Surrogate-model predictions

ML-estimated r²SCAN+rVV10 gives a CoSi$_2$(111) [Fm-3m]/ZnS(111)B [F-43m] junction (remark: this method failed a lab check: work of separation) a W$_{sep}$ of 1.07 J m-2.